Surrogate-model predictions

Fm-3m Ac(111) on Pm-3m Ni3Si(110) by estimated r2SCAN+rVV10 -> work of separation 3.8 J/m²